Estimates, from a fitted model

For each compound: ML-estimated melting point [K]; ML-estimated Debye temperature [K]; ML-estimated enthalpy of formation from the elements [eV/atom]
NaDyP6Se11, 822 180 -0.48
AuCr0.85V0.15, 1569 270 -0.05
Li2CdGeSe0.4S3.6, 1119 290 -1.0
EuBr3, 879 150 -2.0
CoAl2, 1435 580 -0.40
Ca2IN, 1654 310 -1.4
RbAl2Br7 [P21/c], 462 120 -1.6
S3Tl2, 663 140 -0.24
InCuP2O6, 1148 370 -2.0
Co2Tm2Sr3O9, 1954 390 -2.9
Sn20Eu31, 1529 180 -0.8
Cs4Si(PSe3)4 [Pca21], 774 130 -0.75
NiCa, 1050 280 -0.10
Fe2S, 1279 370 -0.32
Ti2MgS5, 1424 380 -1.5
CdF3Li [Pm-3m], 1100 360 -2.7
GdDyO3, 2506 400 -3.8
InRb3Br6, 835 120 -1.7
RuCs2Br6, 785 110 -1.2
WO4Si, 1660 540 -2.5
Au9Al4 [P-43m], 1118 200 -0.35
Tc2Al [P63/mmc], 2128 470 -0.34
SrY2S4, 1942 320 -2.4
Ca4ZnCo2Ge2O12, 1704 490 -2.4